Task: estimate the ML-r²SCAN result for Ti5Pb3Cl in P63/mcm.
Answer: ε″ (interband, 1 eV) 32.3

Q: What does ML-r²SCAN give for orthorhombic ZnAu₂Pd₃ in Cmmm, no. 65?
A: The ε″ (interband, 1 eV) is 28.4.

Task: estimate the ML-r²SCAN result for orthorhombic Sn₃CaTe₄ in Cmmm, no. 65.
Answer: ε″ (interband, 1 eV) 15.1

Q: What does ML-r²SCAN give for ScCuZn4 in P6/mmm?
A: The ε″ (interband, 1 eV) is 34.2.

Q: What does ML-r²SCAN give for orthorhombic AuRh₆Sc₅ in Immm, no. 71?
A: The ε″ (interband, 1 eV) is 41.6.

Task: estimate the ML-r²SCAN result for orthorhombic Ag₂CuZr in Immm, no. 71.
Answer: ε″ (interband, 1 eV) 33.0

Q: What does ML-r²SCAN give for Ca2Cu3MgAs4 in P-4m2?
A: The ε″ (interband, 1 eV) is 4.00.

Task: estimate the ML-r²SCAN result for tetragonal Rh₁₈Mo₂InEr₂ in P4̄m2, no. 115.
Answer: ε″ (interband, 1 eV) 70

Q: What does ML-r²SCAN give for monoclinic Ru₆Mo₂SnNb₃La₃ in C2/m, no. 12?
A: The ε″ (interband, 1 eV) is 36.6.

Task: estimate the ML-r²SCAN result for tetragonal In₁₀Mn₁₂Sc₃Ge₆B₃ in P4mm, no. 99.
Answer: ε″ (interband, 1 eV) 38.7

Task: estimate the ML-r²SCAN result for hexagonal Zr₄S₃ in P6/mmm, no. 191.
Answer: ε″ (interband, 1 eV) 38.7

Q: What does ML-r²SCAN give for tetragonal In₄AuBa₅ in P4/mmm, no. 123?
A: The ε″ (interband, 1 eV) is 23.8.